Within ML-DFT (r2SCAN), tetragonal ordered Y4Al1.5In1.5Pd (P4/mmm, tetragonal) is found to have a rigidity modulus of 31.6 GPa.
Within ML-r2SCAN+rVV10, orthorhombic GaZrNbO6 (Pmmn, orthorhombic) is found to have a formation energy per atom of -2.97 eV/atom.
Within ML-HSE06 + spin-orbit coupling, Al0.0625Ga0.9375As0.4375Sb0.5625/In0.5Ga0.5As0.3125Sb0.6875 on In0.75Al0.25As(001) (remark: this method failed a lab check) is found to have a valence band lineup (Al0.0625Ga0.9375As0.4375Sb0.5625 measured from In0.5Ga0.5As0.3125Sb0.6875) of -0.24 eV.
amorphous Mg2Y2O5 on GaP was studied in ML-r2SCAN with hybrid band edges (remark: a learned potential made the glass; this method failed a lab check), where its conduction band lineup (Mg2Y2O5 measured from GaP) equals 1.14 eV.